Machine-learning estimates, not calculations

Crystal	Theory	Remark	Interfacial work of separation [J/m²]
cubic FeNi₃(100) on a hcp Er(0001) substrate	estimated r2SCAN+rVV10	-	4.03
Pb(001) on Hf-ended SrHfO3(010) (orthorhombic perovskite structure)	estimated r2SCAN+rVV10	this method failed a lab check: a work of adhesion's change between two substrates	0.63
Pm-3m Sr3SnO(110) on Pnnm PtGe2(110)	estimated r2SCAN+rVV10	-	1.46
TiAl(101) on MgB2(10−11) (aluminium diboride structure)	estimated r2SCAN+rVV10	this method has passed no lab check, and failed one on pairs that react	3.4
cubic PtSn₂(111) on a cubic Ge(110) substrate	estimated r2SCAN+rVV10	this method failed a lab check: work of separation	1.33
rhombohedral MoB₂(10-14) on a cubic V₃Si(110) substrate	estimated r2SCAN+rVV10	-	4.96
Im-3m V(100) on P4/mbm Mo3B2(201)	estimated r2SCAN+rVV10	-	4.66
cubic Si(111) on a tetragonal Dy₂O₂Te(101) substrate	estimated r2SCAN+rVV10	-	1.37
rhombohedral Bi₄Se₃(0001) on a cubic AcH₂(111) substrate	estimated r2SCAN+rVV10	-	1.88
P-43m Cu3TaS4(110) on Cmcm Sr2Ta2O7(010)	estimated r2SCAN+rVV10	-	0.72
trigonal GaAsO₄(01-12) on a SiO₂(001) (I-42d) substrate	estimated r2SCAN+rVV10	-	2.54
hexagonal La(0001) on an orthorhombic FeAl₆(001) substrate	estimated r2SCAN+rVV10	-	2.64
Pt₃Sn(111) deposited on N-ended ε-TaN-type TaN(11−21)	estimated r2SCAN+rVV10	this method has passed no lab check, and failed one on pairs that react	2.45
Pnma Na2S5(001) on R-3 MnTiO3(10-14)	estimated r2SCAN+rVV10	-	0.75
cubic AlP(110) on a cubic K₂SiF₆(110) substrate	estimated r2SCAN+rVV10	-	0.54
cubic MgAu(110) on a hexagonal Sr(10-10) substrate	estimated r2SCAN+rVV10	-	1.44
cubic TiN(100) on a tetragonal Ta₄N₅(001) substrate	estimated r2SCAN+rVV10	-	4
orthorhombic NbB(001) on a cubic NdSe(100) substrate	estimated r2SCAN+rVV10	-	2.31
orthorhombic FeAl₃Si₂(001) on a tetragonal Ba₂ZnN₂(001) substrate	estimated r2SCAN+rVV10	this method failed a lab check: work of separation	2.81
Pm-3m LaZn(100) on Fd-3m Bi2Ru2O7(100)	estimated r2SCAN+rVV10	-	5.36
rock-salt NiO(100) on a tetragonal SnF₄(001) substrate	estimated r2SCAN+rVV10	-	0.95
tetragonal Co₂B(110) on a P-Ti₃AlC(100) substrate	estimated r2SCAN+rVV10	-	4.42
fcc Cu(100) on a cubic NbRuSb(110) substrate	estimated r2SCAN+rVV10	this method failed a lab check: work of separation	3.05
cubic SrHg(110) on a hexagonal LiPd(0001) substrate	estimated r2SCAN+rVV10	-	2.4